Learned estimates of DFT results for materials that may not exist:

Q: What does ML-r2SCAN+U and HSE06 give for La3O6V (No. 148)?
A: The optical permittivity ε_opt is 4.02.

Q: What does ML-r²SCAN give for BaLuSbO6 (P-31c) (at 300 K)?
A: The lattice thermal conductivity without isotope scattering is 3.5 W/(m·K).

Q: What does ML-r²SCAN give for HfTi4Se8 (Cmmm)?
A: The plasma frequency is 2.16 eV.

Task: estimate the ML-r2SCAN+rVV10 result for amorphous 82.9TeO2-10.5Nb2O5-6.6SiO2 (mol%) (remark: a learned potential made the glass).
Answer: energy of formation from the elements -1.57 eV per atom

Q: What does ML-HSE give for Al2As8Sn3Zn3 (No. 81)?
A: The estimated energy gap is 1.12 eV.

Q: What does ML-r²SCAN give for CaMgCu4 (F-43m)?
A: The resistivity ρ at 300 K is 8.6 μΩ-cm.

Task: estimate the ML-r²SCAN result for the amorphous HfO2–Al3Hf interface, interfacial oxygen 4.5 nm⁻² (remark: a learned potential made the glass).
Answer: W_sep (unrelaxed) 3.05 J m⁻²

Task: estimate the ML-r2SCAN+rVV10 with HSE06 band edges result for a cubic Ni(110)/monoclinic La2Si2O7(001) stack (remark: this method failed a lab check).
Answer: n-type SBH 3.05 eV

Task: estimate the ML-r2SCAN+U result for GeO3Sn (No. 15) (remark: without LO-TO splitting).
Answer: ω_max(Γ) 860 cm-1

Q: What does ML-r²SCAN give for crystalline Al3Co on amorphous ZrO2 with 4.5 O/nm² between them (remark: a learned potential made the glass)?
A: The W_sep (unrelaxed) is 3.11 J m⁻².

Task: estimate the ML-r2SCAN+rVV10 with HSE06 band edges result for orthorhombic LaGaO3(110) with an orthorhombic YF3(010) overlayer.
Answer: band offset VBM(YF3) − VBM(LaGaO3) -2.94 eV

Task: estimate the ML-r2SCAN+rVV10 result for a (0001)-oriented surface of Al3S6Y (No. 164).
Answer: surface energy σ 0.11 J m⁻²

Task: estimate the ML-r2SCAN+rVV10 result for the trigonal Se(10-10)/rhombohedral Ba2NF(0001) interface (remark: this method failed a lab check).
Answer: interface separation energy 0.81 J m⁻²

Q: What does ML-r²SCAN give for C32Mo9Sc4W3 (No. 123)?
A: The bulk modulus is 285 GPa.

Task: estimate the ML-HSE result for LiBaRuF6 (P21/c).
Answer: estimated energy gap 2.72 eV

Q: What does ML-r2SCAN, quasi-harmonic to first order give for N3Sr2Ta (No. 15)?
A: The mean linear thermal expansion coefficient at 300 K from r2SCAN is 9.9 10⁻⁶/K.